## Sr2Ca5Zn2Ag2Sb7 (Cmmm)
ML-r²SCAN+rVV10 results
reflectivity for light of wavelength 450 nm: 43.7 %

## Ba7Ag2Ge2Ir2Pd (P-4)
ML-DFT (r2SCAN) results
reflectivity for light of wavelength 450 nm: 41.2 %

## orthorhombic Y4Pt9Al24 (Amm2)
ML-DFT (r2SCAN) results
reflectivity for light of wavelength 450 nm: 52.3 %

## CaMgRh6 (P4/mmm)
ML-DFT (r2SCAN) results
reflectivity for light of wavelength 450 nm: 64.5 %

## Mn2Ni9Sn2Au (R32)
ML-DFT (r2SCAN) results
reflectivity for light of wavelength 450 nm: 51.0 %

## NiB3 (C2/m)
ML-DFT (r2SCAN) results
reflectivity for light of wavelength 450 nm: 40.6 %

## orthorhombic Sr2Fe2Sb2As (P2221)
ML-r²SCAN+rVV10 results
reflectivity for light of wavelength 450 nm: 37.4 %

## orthorhombic ScPd2Pt (Pmmn)
ML-DFT (r2SCAN) results
reflectivity for light of wavelength 450 nm: 54.3 %

## trigonal SrPdSe2Si2 (P-3m1)
ML-DFT (r2SCAN) results
reflectivity for light of wavelength 450 nm: 31.3 %

## orthorhombic Sr2Pt6AlP (Pmm2)
ML-DFT (r2SCAN) results
reflectivity for light of wavelength 450 nm: 52.1 %

## YZrAs2 (P4/mmm)
ML-DFT (r2SCAN) results
reflectivity for light of wavelength 450 nm: 38.2 %

## orthorhombic BaMnP3 (Cmcm)
ML-DFT (r2SCAN) results
reflectivity for light of wavelength 450 nm: 39.7 %

## monoclinic LiNb2Te4 (Pm)
ML-DFT (r2SCAN) results
reflectivity for light of wavelength 450 nm: 38.3 %

## Ta2V3Os (R-3m)
ML-DFT (r2SCAN) results
reflectivity for light of wavelength 450 nm: 60.6 %

## orthorhombic YLa2PdO2Sn3 (Amm2)
ML-DFT (r2SCAN) results
reflectivity for light of wavelength 450 nm: 42.5 %

## Zr2Cu3NiRh6 (R-3m)
ML-DFT (r2SCAN) results
reflectivity for light of wavelength 450 nm: 58.8 %